Surrogate-model predictions

Formula  Case  Method  Defect-pair binding energy for Be_Hf(0) + Sr_Hf(-1) → Be_Hf–Sr_Hf(-1) [eV]
monoclinic HfO2  Be on Hf's site next to Sr on Hf's site  ML-HSE06  2.15